In₆AgSn₃Sb₂Au₄ [No. 75]; ML-r2SCAN; shear modulus 16.8 GPa
ZnPd₅Pt₂ [No. 139]; ML-r2SCAN; shear modulus 60 GPa